Values estimated by a neural network for real and hypothetical materials (not simulated directly)

* Al<sub>3</sub>AgSbAsSeS [C2, No. 5], oxygen substituting for arsenic, growth conditions giving the lowest defect formation energy: ML-r2SCAN+rVV10 with HSE06 band edges (remark: further charges may be stable) E<sub>form</sub> (E<sub>F</sub> at midgap) 2.71 eV
* ZnIn<sub>2</sub>GeN<sub>4</sub> [I-42m, No. 121], calcium substituting for germanium: an ML model of the study of a defect (r2SCAN, against HSE06's band edges) (remark: further charges may be stable) E<sub>f</sub>(defect) at E<sub>F</sub> = (E<sub>V</sub> + E<sub>C</sub>)/2 for the most favorable chemical potentials 4.33 eV
* As9VO25 [I-4], V vacancy, in the growth that favours it most: ML-r2SCAN with HSE06 band edges (remark: further charges may be stable) E<sub>form</sub> (E<sub>F</sub> at midgap) 6.78 eV
* BaTe<sub>2</sub> [I4/mcm, No. 140], bromine substituting for tellurium, growth conditions giving the lowest defect formation energy: ML-r2SCAN+rVV10 with HSE06 band edges (remark: further charges may be stable) E<sub>form</sub> (E<sub>F</sub> at midgap) 0.98 eV
* Ba<sub>10</sub>Ho<sub>6</sub>Sc<sub>4</sub>O<sub>25</sub> [C2/c, No. 15], gadolinium substituting for barium, growth conditions giving the lowest defect formation energy: ML-r2SCAN with HSE06 band edges (remark: further charges may be stable) E<sub>form</sub> (E<sub>F</sub> at midgap) -1.00 eV
* SrTiSiO5 [C2/c], N on O's site, in the growth that favours it most: ML-r2SCAN with HSE06 band edges (remark: further charges may be stable) E<sub>form</sub> (E<sub>F</sub> at midgap) 2.15 eV
* ordered Hf<sub>0.5</sub>Ti<sub>0.5</sub>O<sub>2</sub> [P-1, No. 2], interstitial hydrogen atom: an ML model of the study of a defect (r2SCAN, against HSE06's band edges) (remark: further charges may be stable) E<sub>f</sub>(defect) at E<sub>F</sub> = (E<sub>V</sub> + E<sub>C</sub>)/2 for the most favorable chemical potentials 0.21 eV
* Hg2CdZnS4 [I-42m], Au on Zn's site, in the growth that favours it most: ML-r2SCAN with HSE06 band edges (remark: further charges may be stable) E<sub>form</sub> (E<sub>F</sub> at midgap) 0.86 eV
* Li<sub>2</sub>InAlTe<sub>4</sub> [I-4, No. 82], gallium substituting for indium, growth conditions giving the lowest defect formation energy: ML-r2SCAN+rVV10 with HSE06 band edges (remark: further charges may be stable) E<sub>form</sub> (E<sub>F</sub> at midgap) 0.01 eV
* CuBS2 [P41212], interstitial H: an ML model of the study of a defect (r2SCAN+rVV10, against HSE06's band edges) (remark: further charges may be stable) E<sub>f</sub>(defect) at E<sub>F</sub> = (E<sub>V</sub> + E<sub>C</sub>)/2 for the most favorable chemical potentials 1.39 eV
* InGaB<sub>13</sub>As<sub>15</sub> [I-4m2, No. 119], magnesium substituting for gallium: an ML model of the study of a defect (r2SCAN, against HSE06's band edges) (remark: further charges may be stable) E<sub>f</sub>(defect) at E<sub>F</sub> = (E<sub>V</sub> + E<sub>C</sub>)/2 for the most favorable chemical potentials 0.33 eV
* Zn<sub>3</sub>P<sub>2</sub>Se<sub>8</sub> [P2<sub>1</sub>/c, No. 14], strontium substituting for zinc, growth conditions giving the lowest defect formation energy: ML-r2SCAN+rVV10 with HSE06 band edges (remark: further charges may be stable) E<sub>form</sub> (E<sub>F</sub> at midgap) 1.30 eV
* BaSi2-type BaGe<sub>2</sub>, missing barium atom, growth conditions giving the lowest defect formation energy: ML-r2SCAN with HSE06 band edges (remark: further charges may be stable) E<sub>form</sub> (E<sub>F</sub> at midgap) 1.75 eV
* AsTe2ThY [P21/m], H interstitial: an ML model of the study of a defect (r2SCAN+rVV10, against HSE06's band edges) (remark: further charges may be stable) E<sub>f</sub>(defect) at E<sub>F</sub> = (E<sub>V</sub> + E<sub>C</sub>)/2 for the most favorable chemical potentials 1.14 eV
* BaY2PtPb2O8 [P321], Pt vacancy, in the growth that favours it most: ML-r2SCAN with HSE06 band edges (remark: further charges may be stable) E<sub>form</sub> (E<sub>F</sub> at midgap) 1.54 eV
* RuMo2Se4 [P-1], Cl on Se's site, in the growth that favours it most: ML-r2SCAN with HSE06 band edges (remark: further charges may be stable) E<sub>form</sub> (E<sub>F</sub> at midgap) 0.47 eV